Surrogate-model predictions

Calculations on I41/amd Zr9S2(001) on R-3m BaNiF6(10-10) with ML-r2SCAN+rVV10 (remark: this method failed a lab check: work of separation) yield a work of separation of 5.87 J m-2.